N7 P1 Zr4 (space group C2/m, monoclinic) was studied in ML-HSE, where its formation energy from the elements equals -1.38 eV atom⁻¹.